A machine-learned model estimated all of the following values to approximate the stated functional; they are not calculations or measurements. Some random noise has been added.

In ML-estimated r2SCAN+rVV10, the relaxed adhesion energy (work per area to split the interface, minimized over which surface keeps the impurity) associated with Y(0001) on HfO2(210) (polar orthorhombic hafnia structure) with 1.1e15 chlorine atoms per square centimetre where the two meet (remark: this method failed a lab check: a work of adhesion's change between two substrates) is 1.5 J/m2.
For reference, the ML-estimated r2SCAN film-substrate work of separation (including relaxation, with the impurity remaining on the surface where it is more stable) for the interface between Ni(001) and HfO2(001) (baddeleyite structure) containing 0.33 ML of fluorine (remark: not checked against measurements) is about 1.6 J/m2.
The entry for a film of TiN(001) on SiC(110) (zinc blende structure) with 2.8 atoms of chlorine per square nanometre at the interface (remark: not checked against measurements) records the ML-estimated r2SCAN relaxed adhesion energy (work per area to split the interface, minimized over which surface keeps the impurity) as about 0.4 J/m2.
If ML-estimated r2SCAN+rVV10 is used for VC(001) (rock salt structure) coated with Au(111), with sulfur at a dose of 9.3e14 cm^-2 at the boundary (remark: this method has passed no lab check, and failed one on pairs that react), the resulting impurity-modified work of separation is 0.8 J/m2.
The predicted film-substrate work of separation (including relaxation, with the impurity remaining on the surface where it is more stable) for IrO2(100) (rutile structure) coated with Rh(001), with aluminum at 0.75 monolayer coverage at the boundary (remark: not checked against measurements), using ML-estimated r2SCAN, is 2.90 J/m2.
